Y2Mg2B2N5Cl [R-3m, #166] was studied in ML-r2SCAN, where its electronic permittivity equals 4.11.
Ni2GeAs [P-6m2, #187] was studied in ML-PBEsol, where its formation energy equals -0.34 eV/atom.
In6Si6Ni20Sn5Sb [Fmmm] was studied in ML-HSE06, where its estimated band gap equals 0.00 eV.
La4Zr2Ga3Ge3Rh8 [P-4m2, #115] was studied in ML-r2SCAN, where its bulk modulus equals 126 GPa.
the junction between LaScO3 and AgNbO3 on a (001) SrTiO3 substrate was studied in an ML model of a dielectric-dependent hybrid with spin–orbit coupling (remark: this method failed a lab check), where its hole barrier from the first layer into the second equals -0.84 eV.
Within ML-r2SCAN+rVV10 with HSE06 band edges, Ti6O (0001) [P-31c] on top of YScO3 (110) [Pnma] (remark: this method failed a lab check) is found to have an electron barrier of 1.96 eV.
Within ML-r2SCAN, LaSi2Zn [R-3m, #166] is found to have a plasma frequency of 3.83 eV.
Within ML-r2SCAN, Sr3Am2O6 [R3c, #161] is found to have a bulk modulus of 95 GPa.
A neutral vacancy on the O sublattice (VO) in Li3Ni4TaO8 [C2/m, #12] (O-rich) was studied in ML-r2SCAN+U, where its formation energy equals 5.17 eV.
Within ML-HSE06 with spin–orbit coupling, the junction between AlP0.8125Sb0.1875 and Cd0.6875Mg0.3125S on a (001) Cd0.375Mg0.625S0.125Se0.6875Te0.1875 substrate (remark: this method failed a lab check) is found to have a hole barrier from the first layer into the second of 1.39 eV.
the W2B/In2AsP (001) metal-semiconductor junction was studied in ML-r2SCAN with HSE06 band edges (remark: this method failed a lab check), where its electron barrier equals -0.02 eV.
LuPd (110) [Pm-3m] on top of Si2N2O (100) [Cmc2_1] was studied in ML-r2SCAN+rVV10 with HSE06 band edges (remark: this method failed a lab check), where its electron barrier equals 3.43 eV.
Within ML-r2SCAN, the (11-20) surface of Nb2ReN3 [P-62m] is found to have a work function of 4.39 eV.
Co2MnIn(111) surface [Fm-3m, #225] was studied in ML-r2SCAN, where its adsorption energy of N by r2SCAN equals -1.19 eV.
the amorphous SiO2/HfO2 interface modified by an oxide layer of 75 at.% Si and 25 at.% Al on a cation basis was studied in ML-r2SCAN (remark: a learned potential made the glass; this method failed a lab check; the HfO2 is largely crystalline), where its threshold shift equals -0.061 V.
Within ML-r2SCAN+rVV10 with HSE06 band edges, TiH2 (101) [I4/mmm] on top of ZnF2 (110) [P4_2/mnm] (remark: this method failed a lab check) is found to have an electron barrier of 1.14 eV.
amorphous HfGeO4 on GaN was studied in ML-r2SCAN with hybrid band edges (remark: a learned potential made the glass; this method failed a lab check), where its electron barrier equals 1.60 eV.
Within ML-HSE06, NaCu2TaSe4 [P-42m] is found to have an estimated band gap of 2.59 eV.
In8GeBi2Pd3Au6 [C2] was studied in ML-r2SCAN, where its shear modulus equals 22.2 GPa.
Within ML-r2SCAN, MgRh3Ga2 [P-3m1, #164] is found to have a formation energy of -0.78 eV/atom.
Within ML-r2SCAN+rVV10, Fr2CrSe2 [Ibam, #72] is found to have a formation energy of -1.09 eV/atom.
Within ML-r2SCAN, the Er3Si5/AlGaN2 (10-10) metal-semiconductor junction is found to have an interface energy of 0.23 J/m².
Within ML-r2SCAN, MgAuInS2 [C2/m, #12] is found to have a phonon-limited resistivity at 300 K of 48 μΩ cm.
Within ML-HSE06 with spin–orbit coupling, In0.125Ga0.875N/Al0.25Ga0.75N on AlN(0001) (remark: this method failed a lab check) is found to have a hole barrier from the first layer into the second of 0.44 eV.